Approximate values: calculated results with some random noise added.

Note that the approximate r2SCAN meta-GGA migration energy (E<sub>m</sub>) for three-dimensional transport for V<sub>Si</sub>-mediated Se<sub>Si</sub> diffusion in silicon carbide (F-43m, 3C, charge state 0, unpaired electrons: 2) (remark: In r2SCAN the search met a form with two or more host atoms on other elements' sites, 1.6 eV under the path's top) is about 5.5 eV.
Within approximate HSE06 hybrid DFT, the migration energy (E<sub>m</sub>) for three-dimensional transport for V<sub>In</sub>-mediated Fe<sub>In</sub> diffusion in indium oxide (Ia-3, bixbyite, charge state -3, unpaired electrons: 5) comes to 2.13 eV.
Approximate HSE06 hybrid DFT predicts the migration energy (E<sub>m</sub>) for three-dimensional transport for V<sub>Ge</sub>-mediated As<sub>Ge</sub> diffusion in germanium (Fd-3m, diamond-cubic, charge state -2, unpaired electrons: 1) (remark: At the lowest form or the saddle a carrier is only weakly bound, and spreads over much of the supercell; The program warned of excitonic_instability at the lowest form or on the highest hop, so an electronic state may not be the lowest) to be about 1.1 eV.
Using approximate r2SCAN meta-GGA, we find that the barrier to migration in the [0 0 1] direction for K hopping between interstitial positions in disilicon dinitride oxide (Cmc2<sub>1</sub>, orthorhombic, charge state +1) is 0.68 eV.
The migration energy (E<sub>m</sub>) for three-dimensional transport obtained with approximate HSE06 hybrid DFT for Ca hopping between interstitial positions in indium phosphide (F-43m, zinc-blende, charge state +2) is about 1.80 eV.
Using approximate r2SCAN meta-GGA, we find that the migration energy barrier E<sub>m</sub> parallel to the (0 0 1) plane for Zr hopping between interstitial positions in gallium nitride (P6<sub>3</sub>mc, wurtzite, charge state +4) (remark: In r2SCAN a form with the displaced host atom further from the guest, or the host further rearranged, lies up to 0.2 eV below the lowest compact form) is 1.02 eV.
Q: What is the approximate HSE06 hybrid DFT migration energy (E<sub>m</sub>) for three-dimensional transport for Be migration by the interstitial mechanism in GaAs (F-43m, zinc-blende, charge +2)? A: 0.56 eV.
Within approximate r2SCAN meta-GGA, the barrier to migration in the [0 0 1] direction for Fe hopping between interstitial positions in alumina (R-3c, corundum, charge state +3, unpaired electrons: 1) (remark: 1 of the search's elastic bands or relaxations gave no result, which could hide a lower path; If the spin changes on the way, to 3 unpaired electrons, the barrier in r2SCAN in the smaller cell could be as low as 3.35 eV; If the spin changes on the way, to 5 unpaired electrons, the barrier in r2SCAN could be as low as 2.87 eV; In HSE06 the form with 5 unpaired electrons is 0.38 eV lower, and its own barrier is 2.80 eV) comes to 4.2 eV.
Turning to Ar migration by the interstitial mechanism in SnO2 (P42/mnm, rutile, charge 0), the approximate r2SCAN meta-GGA barrier to migration in the [0 0 1] direction amounts to about 0.37 eV.
